Estimates, from a fitted model

For each compound: ML-estimated C33 [GPa]; ML-estimated mean atomic volume [Å³ per atom]; ML-estimated bulk modulus [GPa]
Ni0.75Ag0.25: 228 12.4 154
Te0.85Se0.15: 71 33 19.6
Bi0.8Ni0.2 (R-3m): 71 28 43.0
TbCoH6: 138 7.9 70
Rb2Ru0.02Ir0.98F6: 42.7 16.5 24.4
Cs9NaCr2Mo3O20: 46.4 21 26.5
Re4Si10Ni5: 391 12.7 210
WRu2Si2: 441 13.4 244
Li2CaO2: 172 10.7 88
Ba6Fe0.08Ho1.92O17Ti4: 220 14.6 128
GaO (gallium monoxide): 162 14.7 95
Zn0.6Mg0.4P2: 105 21 59
NaCdCl3: 38.3 24 24.0
Ba4As2Br3F15: 59 18.7 34.3
La9SrC3I16Cl: 41.7 37 25.0
ZrAl6GeO13: 362 9.9 204
SrBrF7: 45.4 15.0 24.8
SiSn0.4B1.6Mo5: 395 13.3 261